Estimated by a model fitted to DFT

When hexagonal Mg(0001) grown on trigonal IrGe4(10-10) is calculated with surrogate r2SCAN+rVV10, the interface separation energy is 1.76 J/m².
We ran surrogate r2SCAN+rVV10 on P63/mmc Ta2GaC(0001) on P21212 Pd7Se4(110) and found that its interface separation energy is 4.17 J/m².
We ran surrogate r2SCAN+rVV10 on Rh(001) on Ta2O5(111) (B-type pentoxide structure) (remark: this method failed a lab check: a work of adhesion's change between two substrates) and found that its work of interfacial separation per unit area is 1.4 J/m².
We ran surrogate r2SCAN+rVV10 on Chevrel-phase Mo3Te4(01-12) grown on tetragonal ZrS(001) and found that its interface separation energy is 0.49 J/m².